ML estimates for real and hypothetical materials (not first-principles results).

ML-DFT (r2SCAN) predicts that cubic MnCu3 in Fm-3m, cubic has an interband contribution to ε2 at 0.5 eV of 43.8.

ML-GW (G0W0 from r2SCAN) gives monoclinic ZnCd2Te2Se in C2/m, monoclinic a predicted min. direct gap of 1.94 eV.

ML-DFT (r2SCAN) predicts that cubic Na2AgYF6 in Fm-3m, cubic has a valence band DOS mass of 20.6 mₑ.

ML-DFT (r2SCAN) predicts that orthorhombic V3Mo in Cmmm, orthorhombic has an elastic modulus of 116 GPa.

ML-r2SCAN and r2SCAN+rVV10 predicts that ZnAl2Te4 in I-4 has a maximum polar-mode LO frequency ωLO of 335 1/cm.

ML-DFT (r2SCAN) predicts that orthorhombic ScNi5P2 in Immm, orthorhombic has a modulus of hydrostatic compression of 183 GPa.

ML-r2SCAN+rVV10 gives tetragonal AgInBr4 in I-4, tetragonal a predicted min. direct gap of 2.44 eV.

ML-r2SCAN+SOC gives orthorhombic FrAl2Cl7 in Cmmm, orthorhombic a conduction-band spin splitting of 0.0 meV.